formula  symmetry  case  theory  result
ThRuInCa2  P63/mmc  (10-13) surface  ML-RPBE  RPBE adsorption energy of N -1.37 eV
Cu8Si(301) surface  I4/mmm  -  ML-RPBE  RPBE adsorption energy of H -0.17 eV
Mg4CuGa  C2/c  (001) surface  ML-RPBE  RPBE adsorption energy of H -0.08 eV
K2AuSb(100) surface  Cmcm  -  ML-RPBE  RPBE adsorption energy of H 0.74 eV
Mg2BeTeSe2  Cmc21  (110) surface  ML-RPBE  RPBE adsorption energy of H 1.69 eV
Nb16Se7S(530) surface  Cmc21  -  ML-RPBE  ΔE_COOH* (RPBE) -1.81 eV
AgGaSe2(110) surface  I-42d  -  ML-r2SCAN meta-GGA  r2SCAN-calculated adsorption energy E_ads for NH3 -1.06 eV
CsGaP(010) surface  Immm  -  ML-r2SCAN meta-GGA  H adsorption energy (r2SCAN) 0.27 eV
NbVZnGa5(118) surface  I4/mmm  -  an ML model of the study of adsorption in HSE06 (starting from r2SCAN's structures)  E_ad of H using HSE06 -0.51 eV
Ni2Pd4P3  Amm2  (051) surface  ML-RPBE  RPBE adsorption energy of C 3.16 eV
PdIrGe(001) surface  Pnma  -  an ML model of the study of adsorption in HSE06+D4 (starting from r2SCAN's structures)  E_ads of CO (HSE06+D4) -2.16 eV
Mg4Pd6Mo6InGeC9(001) surface  P1  -  ML-RPBE  ΔE_COOH* (RPBE) -0.51 eV